These calculated values have been blurred a little, so none is exact.

Approximate HSE06 + SOC predicts the hole barrier from InP into In0.8125Ga0.1875As0.375P0.625 for the junction between InP and In0.8125Ga0.1875As0.375P0.625, pseudomorphic on InP(110) to be -0.17 eV.
For a system consisting of the junction between AlSb0.25As0.75 and Al0.5Ga0.5As0.9375Sb0.0625, pseudomorphic on GaAs(001), the approximate HSE06 + SOC hole barrier from AlAs0.75Sb0.25 into Al0.5Ga0.5As0.9375Sb0.0625 is 0.11 eV.
Method: approximate HSE06 + SOC; property: hole barrier from Cd0.4375Mg0.5625Se0.25Te0.75 into Hg0.25Cd0.75Se0.25Te0.75; structure: the junction between Cd0.4375Mg0.5625Se0.25Te0.75 and Hg0.25Cd0.75Se0.25Te0.75, pseudomorphic on MgTe(001); value: -0.5 eV.
Modelling the junction between Ge0.90625Si0.09375 and ZnS0.5Se0.125Te0.375, pseudomorphic on Ge(110) with approximate HSE06 + SOC, one finds that the hole barrier from Si0.09375Ge0.90625 into ZnS0.5Se0.125Te0.375 is about 1.2 eV.
The approximate HSE06 + SOC functional places the hole barrier from Al0.1875Ga0.8125N into In0.125Al0.625Ga0.25N for the junction between Ga0.8125Al0.1875N and In0.125Al0.625Ga0.25N, pseudomorphic on GaN(0001) (remark: this method failed a lab check: barrier for holes) at 0.14 eV.
Next is the junction between β-Ga1.75Al0.25O3 and β-Al1.25In0.5Ga0.25O3, pseudomorphic on β-Al0.25Ga1.75O3(−201) (remark: this method failed a lab check: barrier for holes), where approximate dielectric-dependent hybrid + SOC puts the hole barrier from β-Al0.25Ga1.75O3 into β-Al1.25In0.5Ga0.25O3 at -0.20 eV.
Property: hole barrier from PbZr0.75Sn0.25O3 into La0.5Bi0.5ScO3; system: the junction between PbSn0.25Zr0.75O3 and Bi0.5La0.5ScO3, pseudomorphic on BaSnO3(001); approximate dielectric-dependent hybrid + SOC value: 0.13 eV.
The hole barrier from In0.1875Ga0.8125As0.3125Sb0.6875 into In0.375Ga0.625As0.3125Sb0.6875 that approximate HSE06 + SOC assigns to the junction between In0.1875Ga0.8125As0.3125Sb0.6875 and In0.375Ga0.625As0.3125Sb0.6875, pseudomorphic on InAs(001) is about 0.29 eV.
The approximate HSE06 + SOC result for the hole barrier from Si into Si0.75Ge0.25 of Si/Si0.75Ge0.25 on Si0.25Ge0.75(110) is about -0.3 eV.
The entry for InP/Cd0.625Mg0.375S on InP(110) records the approximate HSE06 + SOC hole barrier from InP into Cd0.625Mg0.375S as 1.0 eV.
The approximate HSE06 + SOC functional places the hole barrier from In0.5Al0.5P into Ge for the junction between Al0.5In0.5P and Ge, pseudomorphic on GaAs(110) at about -1.11 eV.
Approximate HSE06 + SOC hole barrier from Ge into ZnS0.1875Se0.8125 for the junction between Ge and ZnSe0.8125S0.1875, pseudomorphic on Ge(110): about 1.8 eV.
This section concerns the junction between In0.125Al0.5625Ga0.3125As and Al0.9375Ga0.0625As0.625P0.375, pseudomorphic on GaAs(001), whose hole barrier from In0.125Al0.5625Ga0.3125As into Al0.9375Ga0.0625As0.625P0.375 in approximate HSE06 + SOC is 0.43 eV.
Entry for the junction between Al0.875In0.125N and AlN, pseudomorphic on Al0.375Ga0.625N(0001) (remark: this method failed a lab check: barrier for holes): approximate HSE06 + SOC hole barrier from In0.125Al0.875N into AlN = about 0.01 eV.
As for the junction between Mg0.625Hg0.375Te and Mg0.4375Cd0.5625Te, pseudomorphic on CdTe(001), the hole barrier from Hg0.375Mg0.625Te into Cd0.5625Mg0.4375Te with approximate HSE06 + SOC comes out at -0.14 eV.
The approximate HSE06 + SOC number for the hole barrier from Al0.125Ga0.875As into In0.0625Ga0.9375As of the junction between Ga0.875Al0.125As and Ga0.9375In0.0625As, pseudomorphic on GaAs(110) is -0.01 eV.
For reference, the approximate HSE06 + SOC hole barrier from Zn0.0625Mg0.9375S into Zn0.875Cd0.125S0.3125Se0.6875 for the junction between Mg0.9375Zn0.0625S and Zn0.875Cd0.125S0.3125Se0.6875, pseudomorphic on ZnSe(001) is -1.48 eV.
